A fitted model's guesses for possibly hypothetical materials:

Q: What does ML-DFT-r2SCAN give for YPbO2Cl in Cmcm, #63 (at 300 K)?
A: The κ_L (isotopically pure) is 4 W m-1 K-1.

Task: estimate the ML-DFT-HSE06 result for Ba2Au4Ga3Mg in P-4m2.
Answer: estimated band gap 0.0 eV

Q: What does ML-r2SCAN+rVV10 give for CuAu(101) bonded to lithium niobate-type lithium niobate (11−20) (remark: this method failed a lab check)?
A: The ideal work of separation (W_sep) is 0.8 J m⁻².

Task: estimate the ML-r2SCAN+rVV10 result for ZnAlAsTe in R3m.
Answer: electron effective mass m* 0.17 m_0

Q: What does ML-DFT-r2SCAN give for Ni5ReCoNb5Ge12 in P21/c, #14?
A: The shear modulus of elasticity is 86 GPa.

Q: What does an ML model of the study of adsorption in HSE06 (starting from r2SCAN's structures) give for cubic Mo2ZrO8 (100) in P213, #198?
A: The energy of adsorption of NH3 from the Heyd–Scuseria–Ernzerhof (HSE06) functional is -1.5 eV.

Q: What does ML-DFT-r2SCAN give for the (010) surface of FeB in Cmcm?
A: The WF is 4.4 eV.

Task: estimate the ML-r2SCAN+rVV10 result for CdCs2Se3 in Cc, #9.
Answer: effective mass (holes) 2.8 m_0

Task: estimate the ML-DFT-r2SCAN result for AgCoCs2H6 in P-3m1, #164.
Answer: effective mass (holes) 20 m_0

Q: What does ML-GW (G₀W₀@r2SCAN) give for Ba3CdSe4 in P-43m, #215?
A: The estimated band gap is 3.2 eV.

Q: What does ML-r2SCAN+rVV10 give for C9H27Si3Bi in R32?
A: The effective mass (holes) is 5 m_0.

Q: What does ML-r2SCAN+rVV10 give for amorphous Si0.41Al0.32B0.27O1.33N0.25 (remark: a learned potential made the glass)?
A: The mass per unit volume is 2.4 g/cm³.